ML estimates for possibly hypothetical materials:

[ML-GW (G₀W₀@r2SCAN)] InNb3O8 (Cmcm): predicted E_g = 2.9 eV
[ML-HSE06] La2LiScS5 (Cmc21): predicted E_g = 1.8 eV
[ML-HSE06] CdGeBi2 (P4/mmm): predicted E_g = 0.0 eV
[ML-HSE06] U2VSe6 (C2/m): predicted E_g = 0.1 eV